Estimates for ideal, clean interfaces

Formula & Functional & Remark & Result \\
\hline
Ti-terminated 211 MAX-structured Ti2SnC(0001)–Co(0001) interface & ML-r2SCAN+rVV10 & this method has passed no lab check, and failed one on pairs that react & interfacial cleavage energy 4.88 J m-2 \\
NbB2(0001)/CuTe(001) junction & ML-r2SCAN+rVV10 & - & work of separation (WoS) 2.2 J m-2 \\
PtSi(011)/Ca3AsN(110) junction & ML-r2SCAN+rVV10 & this method failed a lab check: work of separation & work of separation (WoS) 1.49 J m-2 \\
TiH2(112)/Nb(110) junction & ML-r2SCAN+rVV10 & - & work of separation (WoS) 2.92 J m-2 \\
TiTe2(0001)/TaNi2(110) junction & ML-r2SCAN+rVV10 & - & work of separation (WoS) 1.7 J m-2 \\
1T'-MoTe2(001)/NbB(010) junction & ML-r2SCAN+rVV10 & - & work of separation (WoS) 2.04 J m-2 \\
P6/mmm TiB2(10-12) on P63/mmc SrAgP(10-10) & ML-r2SCAN+rVV10 & this method failed a lab check: work of separation & work of separation (WoS) 2.12 J m-2 \\
Cu2GeTe3(010)/Dy2O2Te(103) junction & ML-r2SCAN+rVV10 & this method failed a lab check: work of separation & work of separation (WoS) 0.43 J m-2 \\